Estimates, from a fitted model

For each compound: ML-estimated band gap [eV]; ML-estimated mean atomic volume [Å³]; ML-estimated energy of formation [eV/at.]
K0.2Cs1.8As4Pd3O14, 2.09, 16.91, -1.4
tetragonal CaLaPO (#129), 1.70, 21.6, -2.5
ZnIn0.4Ga0.6CuS3.5, 2.06, 19.85, -0.79
Dy1.9Gd0.1Se5O13, 4.45, 14.80, -1.8
Cs2Ga3S6, 3.48, 28.5, -1.2
Cd0.32Ga0.8Sb0.68Te0.2, 0.70, 28.7, -0.24
rhombohedral PbCdO3 (#148), 1.98, 13.94, -1.2
Pd(ClO3)2, 2.38, 14.70, -0.19